Crystal & Space group & System & Functional & Remark & Result \\
\hline
Ba$_2$FeCrO$_5$ & I4mm, tetragonal & - & ML-HSE06 & - & predicted electronic band gap 3.00 eV \\
La6Mg23Sb & P-42m & neutral La vacancy, La-rich & ML-r2SCAN & - & formation enthalpy 2.47 eV \\
amorphous Ho2O3 on GaSb & - & - & ML-r²SCAN with hybrid band edges & a learned potential made the glass; this method failed a lab check; 4f levels left out & conduction band discontinuity (Ho$_2$O$_3$ minus GaSb) 1.97 eV \\
Ru$_2$Mn$_2$O$_7$ & Fd$\bar{3}$m, cubic & interstitial O (O$_\text{i}$) diffusion, path: the easiest & ML-r²SCAN+U on a learned potential's paths & - & migration barrier 0.90 eV \\
Y3Hf8Sc4InN16 & Imma & - & ML-r2SCAN & - & unscreened plasma frequency 4.36 eV \\
BaCu$_5$Si$_3$(010) surface & Cmcm, orthorhombic & - & ML-RPBE & - & hydrogen adsorption energy calculated with the RPBE functional -0.29 eV \\
YZn(100) [Pm$\bar{3}$m]/ruthenium diphosphide (101) [Pnnm] & - & - & ML-r²SCAN+rVV10 & this method failed a lab check & work of separation (WoS) 3.57 J m-2 \\
InAlP$_2$ & P$\bar{4}$m2, tetragonal & point defect Ge$_\text{P}$ & ML-HSE06 & further charges may be stable & acceptor ionization energy (0/−) 0.64 eV \\
a-MgAlO$_x$N$_y$ (Mg:Al = 76:24, O:N = 55:45) & - & - & ML-r²SCAN with HSE06's shift & a learned potential made the glass; this method failed a lab check & predicted band gap energy by the Tauc method 3.01 eV \\
zirconium(0001)/zirconium silicate (100) interface & - & - & ML-r²SCAN+rVV10 & this method failed a lab check & interfacial cleavage energy 1.80 J m-2 \\
disilicon trioxide (Si$_2$O$_3$) & P$\bar{4}$m2, tetragonal & point defect V$_\text{O}$ (q = 0), O-rich limit & ML-r²SCAN+U & - & formation enthalpy 5.81 eV \\
Tb$_4$CoAl$_{12}$ & Im$\bar{3}$m, cubic & - & ML-r2SCAN & - & shear modulus G 72 GPa \\